Rough figures, taken from calculations and perturbed at random

silicon, Se_Si-Si_i pair by approximate HSE06 (remark: Se_Si–Si_i(0) has rearranged away from the named sites) → binding energy (attraction positive) for Se_Si(0) + Si_i(0) → Se_Si–Si_i(0) 3.23 eV
rutile GeO2, N on O's site next to N on O's site by approximate HSE06 → ε(0/-1) − E_V 2.57 eV
monoclinic ZrO2, substitutional Al on the Zr sublattice next to Y substituting for Zr by approximate HSE06 → energy gain upon Al_Zr(-1) + Y_Zr(-1) → Al_Zr–Y_Zr(-2) -0.16 eV
cubic diamond (C), S on C's site next to interstitial C by approximate HSE06 → ε(+2/+1) referenced to the valence band edge 0.62 eV